Output of a DFT surrogate for materials that may not exist (not simulated directly).

## amorphous AlSiScO$_x$ (Al:Si:Sc = 52:30:18)
ML-r2SCAN results
remark: a learned potential made the glass
estimated gap with tail states: 4.30 eV